K2Na3AuO4 (C2/m) by ML-r2SCAN shifted to the HSE06 gap => V-number 20.1
RbTlHg₂F₈ (No. 10) by ML-r2SCAN shifted to the HSE06 gap => V-number 33.3
C₁₃H₁₄Cl₂N₂Pb (No. 11) by ML-r2SCAN+rVV10 shifted to the HSE06 gap => V-number 22.1
Li₄Ni₂MgPb₂N₆ (No. 2) by ML-r2SCAN shifted to the HSE06 gap => V-number 6.8
BaSiF6 (Fm-3m) by ML-r2SCAN shifted to the HSE06 gap => V-number 115
C₂H₁₈CaCl₂O₁₂S₂ (No. 2) by ML-r2SCAN+rVV10 shifted to the HSE06 gap => V-number 70
Bi2Br3F3 (Pnma) by ML-r2SCAN shifted to the HSE06 gap => V-number 16.8
Na2PdCl3F (Amm2) by ML-r2SCAN+rVV10 shifted to the HSE06 gap => V-number 21.5
double perovskite Ca₂SbScO₆ by ML-r2SCAN shifted to the HSE06 gap => V-number 45.3
CaCr₇Ge₃RhO₁₉ (No. 8) by ML-r2SCAN+U shifted to the HSE06 gap => V-number 25.3
CuPdCl₄ (No. 2) by ML-r2SCAN+rVV10 shifted to the HSE06 gap => V-number 6.9
TlKBr₂ (No. 166) by ML-r2SCAN+rVV10 shifted to the HSE06 gap => V-number 21.7
ZnFeAl₄O₈ (No. 216) by ML-r2SCAN+U shifted to the HSE06 gap => V-number 55.3
double perovskite Sr₂NdSbO₆ by ML-r2SCAN shifted to the HSE06 gap => V-number 44.3
CdMn(TeO₃)₂ (No. 15) by ML-r2SCAN+rVV10 shifted to the HSE06 gap => V-number 22.3
ZrGa₂Te₆Cl₈ (No. 15) by ML-r2SCAN+rVV10 shifted to the HSE06 gap => V-number 5.89